Machine-learning estimates:

erbium (10-11) [P6_3/mmc]/Sr3P4 (010) [Fdd2] stack; ML-r²SCAN+rVV10 with HSE06 band edges (remark: this method failed a lab check; 4f levels left out); n-type Schottky barrier height: 0.27 eV
Mn3Co7 (C2/m), (010) surface; an ML model of the study of adsorption in HSE06 (starting from r²SCAN's structures); ΔE_ads(HCOO) at the HSE06 level: -2.13 eV
amorphous ZrSiHfOx (Zr:Si:Hf = 62:34:4); ML-r²SCAN with HSE06's shift (remark: a learned potential made the glass; this method failed a lab check); predicted optical gap E_opt from Tauc extrapolation: 5.38 eV
(111) C14H26Rh2N4O10 surface (No. 42), from the bulk band edges; ML-r²SCAN+rVV10; ionization potential: 5.20 eV
SrYAsO5 (No. 109); ML-r2SCAN; compression modulus: 111 GPa
amorphous Y0.8Al0.2O1.5 on 4H-SiC; ML-r²SCAN with hybrid band edges (remark: a learned potential made the glass; this method failed a lab check); electron tunneling barrier: 0.31 eV
amorphous Al80W20 oxide; ML-r²SCAN+rVV10 (remark: a learned potential made the glass); Young modulus: 115 GPa
Ni (Im-3m), dilute La solute; ML-r2SCAN; solution energy relative to the elemental solute: 2.20 eV
Nb3SbAs2O12 (P-1); ML-r2SCAN; m_h*: 4.1 m0
amorphous Si0.74Zr0.17Sc0.09O1.96; ML-r2SCAN (remark: a learned potential made the glass); static dielectric constant: 6.17
amorphous Si0.57La0.29Al0.14O1.78; ML-r²SCAN with HSE06's shift (remark: a learned potential made the glass; this method failed a lab check); predicted optical gap E_opt from Tauc extrapolation: 6.53 eV
KRb3Sr4Si6O18 (No. 160); ML-r2SCAN; compression modulus: 71 GPa
Ca2Ge (No. 62); ML-HSE06+D3; predicted electronic band gap: 0.73 eV
NiSi64 (No. 166), Co_i; an ML model of the study of a defect (r²SCAN, against HSE06's band edges) (remark: further charges may be stable); E_form (mid-gap Fermi level, growth conditions favoring the defect): 2.38 eV
CoAlCr4S8 (F-43m); ML-r²SCANh; ε_s: 11.3
SnF4 (No. 43); ML-r2SCAN; compression modulus: 33.8 GPa